Predictions of a model fitted to DFT for materials that may not exist:

Compound	Functional	Electron Schottky barrier [eV]
film of Ag (111) on BeO (11−20)	ML-r²SCAN+rVV10 with HSE06 band edges	4.98
film of Cu (111) on YF3 (010)	ML-r²SCAN+rVV10 with HSE06 band edges	3.97